The numbers that follow are not calculations or measurements: all are machine-learned estimates of what the specified method would give. Some random noise has been added.

Our ML-estimated HSE06 hybrid DFT estimate of the interstitial detachment energy (cost of moving the added interstitial far from the cluster, all species neutral) for the complex formed when interstitial silver joins the vacancy-centred As4V cluster in germanium is 2.7 eV.
For the interstitial trapping energy (energy before capture minus energy after, neutral charge states throughout) for an extra hafnium atom between lattice sites held at a complex of one vacancy and two Zn on adjoining lattice sites in diamond-cubic germanium, the ML-estimated HSE06 hybrid DFT value is 2.3 eV.
According to ML-estimated HSE06 hybrid DFT, the overall cluster binding energy (all species neutral, positive when more stable than the fully separated parts) for a single TeAs2V defect in Ge equals 5.5 eV.
Using ML-estimated HSE06 hybrid DFT, we find that the pair binding energy for neutral defects (positive = bound) for the complex formed by a substitutional bismuth atom and a substitutional silver atom in Ge is 1.1 eV.
Next is a vacancy decorated with one Be on adjacent substitutional sites in diamond cubic Si (Fd-3m) with an extra scandium atom between lattice sites attached, where ML-estimated HSE06 hybrid DFT puts the interstitial trapping energy (energy before capture minus energy after, neutral charge states throughout) at 4.3 eV.
We consider Se on Si's site next to interstitial Co in diamond cubic Si (Fd-3m), for which the ML-estimated HSE06 hybrid DFT binding energy (positive if they attract) (between neutral defects) is 0.7 eV.
Note on the complex formed by an interstitial O atom and an interstitial Sc atom in zinc-blende Si<sub>0.5</sub>Ge<sub>0.5</sub> (an ordered alloy): E<sub>bind</sub> (energy cost of separating the pair) for neutral pair from neutral constituents with ML-estimated HSE06 hybrid DFT is 1.36 eV.
For substitutional Co paired with a vanadium interstitial in diamond-cubic Ge, the ML-estimated HSE06 hybrid DFT complex binding energy (neutral defects, > 0 is attractive) is 2.6 eV.
ML-estimated HSE06 hybrid DFT | a single Ga2TeV defect in diamond cubic Si (Fd-3m) | cluster binding energy (isolated neutral vacancy and dopants minus the neutral cluster) | about 5.50 eV
The ML-estimated HSE06 hybrid DFT result for the trapping energy (energy released when the neutral cluster binds one more neutral interstitial) of the sulfur interstitial trapped by a vacancy with one B on neighbouring lattice sites in diamond cubic Si is 5.74 eV.
Based on ML-estimated HSE06 hybrid DFT, the association energy for neutral pair from neutral constituents (positive if bound) for the (Al_i + C_i) complex in zincblende Si0.5Ge0.5 (chemically ordered alloy) is estimated at 1.76 eV.
